Compound, Symmetry, Functional, Predicted band-gap energy [eV]
Na2MgSn2S6, No. 12, ML-HSE06, 2.61
InAg14Rh7S26, P4/n, ML-HSE06, 0.00
GaLaO4, No. 119, ML-HSE06, 3.99
ordered Sr0.5Ca0.5Te0.5Se0.5, No. 59, ML-HSE06, 2.45